Estimates for ideal, clean interfaces

| Crystal | Method | Remark | Work of separation [J m-2] |
|---|---|---|---|
| Sb(0001) deposited on Zr-terminated Zr2SnC(0001) | estimated r2SCAN+rVV10 | this method has passed no lab check, and failed one on pairs that react | 2.79 |
| In(101) deposited on α-cristobalite-type SiO2(111) | estimated r2SCAN+rVV10 | this method failed a lab check: a work of adhesion's change between two substrates | 0.53 |
| film of Ru5Si3(110) on V2MoO8(010) | estimated r2SCAN+rVV10 | this method failed a lab check: work of separation | 2.36 |
| film of Pb(100) on Cr5B3(001) | estimated r2SCAN+rVV10 | - | 2.61 |
| Zr(0001) on Al-ended AlB2(0001) (aluminium diboride structure) | estimated r2SCAN+rVV10 | this method has passed no lab check, and failed one on pairs that react | 3.77 |
| film of Pd2Si(0001) on Li2O(111) | estimated r2SCAN+rVV10 | this method failed a lab check: work of separation | 1.02 |
| Ca(001) deposited on B-terminated MoB2(0001) | estimated r2SCAN+rVV10 | this method has passed no lab check, and failed one on pairs that react | 2.96 |
| film of HfB2(10-11) on Ta2Se(001) | estimated r2SCAN+rVV10 | - | 0.89 |
| film of Hf3AlN(001) on Cu3Al(100) | estimated r2SCAN+rVV10 | - | 3.06 |
| film of CuSe2(010) on Ta6S(001) | estimated r2SCAN+rVV10 | - | 4.22 |
| film of CaSO4(100) on ZnF2(110) | estimated r2SCAN+rVV10 | - | 0.47 |
| Au(111) deposited on KBr(001) | estimated r2SCAN+rVV10 | this method failed a lab check: a work of adhesion's change between two substrates | 0.48 |
| film of AlP(110) on Na4OI2(001) | estimated r2SCAN+rVV10 | - | 0.23 |
| film of Ti(10-10) on HfN(100) | estimated r2SCAN+rVV10 | - | 3.62 |
| film of tetragonal MoO2(001) on Ni3Si(100) | estimated r2SCAN+rVV10 | - | 2.79 |
| film of Sr2Nb2O7(010) on LaRhO3(001) | estimated r2SCAN+rVV10 | - | 1.19 |
| Pm-3m HoTl(110) on Pm-3m ScRh3(111) | estimated r2SCAN+rVV10 | - | 3.31 |
| Pb(001) deposited on Mo-terminated MoB2(0001) | estimated r2SCAN+rVV10 | this method has passed no lab check, and failed one on pairs that react | 2.36 |
| C2/m TiO(001) on P-4m2 InGaSb2(100) [zincblende (110)] | estimated r2SCAN+rVV10 | this method failed a lab check: work of separation | 1.34 |
| film of MgAu(111) on CoGa(110) | estimated r2SCAN+rVV10 | - | 2.25 |
| film of CoPt(100) on VNi3(001) | estimated r2SCAN+rVV10 | - | 4.96 |
| film of MoB(001) on SrP(10-10) | estimated r2SCAN+rVV10 | this method failed a lab check: work of separation | 2.16 |
| Fm-3m HfB12(111) on Fd-3m Ge(111) | estimated r2SCAN+rVV10 | this method failed a lab check: work of separation | 2.3 |
| film of NiSb2(010) on SrSn2As2(0001) | estimated r2SCAN+rVV10 | - | 0.56 |